Estimates, from a fitted model

# ML-estimated Debye temperature [K]; ML-estimated volume per atom [Å³/atom]; ML-estimated shear modulus [GPa]; ML-estimated Young's modulus [GPa]
Bi2Au2Ba is 132, 27.6, 16.0, 46.1
Gd7Ti3 is 202, 27.9, 23.9, 60
Fe3Gd2Si5 is 437, 15.33, 83, 205
GeO is 380, 15.04, 32.5, 74
Zr2Ni0.31Fe0.69 is 246, 18.88, 27.4, 79
Fe3Si0.05Sb0.95 is 306, 14.03, 47.2, 129
Co3Li2B is 432, 11.10, 51, 131
LiIr2Te3.83S0.17 is 169, 23.1, 23.8, 61